monoclinic Ga₂O₃ (100) deposited on sulvanite-type Cu₃TaTe₄ (110) by ML-r²SCAN+rVV10 with HSE06 band edges → valence band offset of Ga₂O₃ with respect to Cu₃TaTe₄ -3.3 eV
a-SiO₂/niobium oxide/a-HfO₂ heterostructure by ML-DFT (r2SCAN) (remark: a learned potential made the glass; this method failed a lab check; the HfO2 is largely crystalline) → Vt shift -0.24 V
triclinic Np₃Mn₂Po₂P₃O₂₁ (P1̄, #2) by ML-r²SCAN+U → me* 16 m_e
rhombohedral CuNi₇S₁₆ (R3̄, #148) by ML-DFT (r2SCAN) → shear modulus G 61 GPa
amorphous Ni73Zr14W13 by ML-DFT (r2SCAN) (remark: a learned potential made the glass) → mass density (ρ) 10.4 g cm⁻³
hexagonal Hf₂S (101̄0)/hexagonal AlN (112̄0), coincidence cell 2 by ML-r²SCAN+rVV10 with HSE06 band edges (remark: this method failed a lab check) → barrier height ΦBn 2.5 eV
Ti₃Pb/a-HfSiO₄ interface by ML-DFT (r2SCAN) (remark: a learned potential made the glass) → work of adhesion Wad for rigid separation 1.1 J/m²
iridium containing dissolved cadmium at 600 kelvin by ML-DFT (r2SCAN) → free energy of grain boundary segregation -0.8 eV
a-Te₀.₆₅As₀.₂₄S₀.₁₁ by an ML model of a learned potential → mass density (ρ) 5.3 g cm⁻³
monoclinic MoNi₃ (P2₁/m, #11) by ML-DFT (r2SCAN) → predicted electronic band gap 0.0 eV
Ca3AlZn6Cr6Co9 (P2/m) by ML-DFT (r2SCAN) → free-carrier plasma frequency 1.9 eV
tetragonal La₅Np₃Si₆Pd₅Au₈ (I4/mmm, #139) by ML-DFT (r2SCAN) → bulk modulus B 102 GPa
La₀.₅Bi₀.₅ScO₃–NaSbO₃ heterointerface on Sr₀.₅Pb₀.₅Zr₀.₇₅Ge₀.₂₅O₃(001) by an ML model of a dielectric-dependent hybrid + spin-orbit coupling (remark: this method failed a lab check) → valence band offset of La₀.₅Bi₀.₅ScO₃ with respect to NaSbO₃ 1.2 eV
monoclinic La₂Y₃Sc (C2/c, #15) by ML-DFT (r2SCAN) → bulk modulus B 34 GPa
Fd-3m ZnAl2S4(110) on Pnma NdGaO3(001) by ML-r²SCAN+rVV10 with HSE06 band edges (remark: 4f levels left out) → valence band offset of ZnAl₂S₄ with respect to NdGaO₃ 1.3 eV
tetragonal Sr₄MgO₅ (I4/m, #87) by ML-hybrid DFT (HSE06) → predicted electronic band gap 4.8 eV
monoclinic Mg₃TaO₅(102̄) slab (P2₁/m, #11) by ML-DFT (r2SCAN) → ionization potential 2.8 eV
monoclinic Gd₅Si₂BO₁₃ (Pm, #6), V_{Si} center, growth conditions most conducive to defect formation by ML-r²SCAN with HSE06 band edges (remark: further charges may be stable) → defect formation energy E^f for a mid-gap Fermi level 2.3 eV
orthorhombic Ti₃RhZn (Pmmn, #59) by ML-DFT (r2SCAN) → bulk modulus B 142 GPa
I4/m Ga2Te5(100) on I-42d CuGaS2(101) by ML-r²SCAN+rVV10 (remark: this method failed a lab check) → interfacial work of separation 0.4 J/m²
CaZnSb (Pnma), (210) surface by ML-DFT (r2SCAN) → work function φ 3.6 eV
Zr3Sc2In10Co5 (Cmce) by ML-DFT (r2SCAN) → shear modulus G 48 GPa
monoclinic zinc metavanadate (ZnV₂O₆) (C2/m, #12), (201) surface, from the bulk band edges by ML-DFT (r2SCAN) → ionization potential 8.6 eV
TiWN3 (C2/m), (20-1) surface by ML-DFT-LDA → work function φ 5.2 eV
HoNb4In (P63mc) by ML-DFT (r2SCAN) (remark: 4f levels left out) → predicted electronic band gap 0.0 eV
tetragonal YbFe₄Al₈ (I4/mmm, #139), neutral V_{Al} center, Al-rich chemical potentials by ML-DFT (r2SCAN) → E_f 2.4 eV
amorphous Si22Ga33Se45 by ML-r²SCAN+rVV10 (remark: a learned potential made the glass) → elastic modulus (E) 49 GPa
tetragonal MgSn₂Pt₉ (P4/mmm, #123) by ML-DFT (r2SCAN) → free-carrier plasma frequency 3.1 eV
PbHgF2 (R-3m) by ML-DFT (r2SCAN) (remark: without LO-TO splitting) → highest Γ-point phonon frequency 293 1/cm
cubic Sm₂Nb₂O₇(311) slab (Fd3̄m, #227) by ML-r²SCAN+rVV10 → work function φ 3.2 eV
rhombohedral Mg₇SCl₁₂(101̄4) slab (R3̄, #148) by ML-DFT (r2SCAN) → surface energy per unit area 0.3 J/m²
monoclinic barium tetragermanate (BaGe₄O₉) (C2, #5) by ML-r²SCANh (remark: without LO-TO splitting) → highest Γ-point phonon frequency 921 1/cm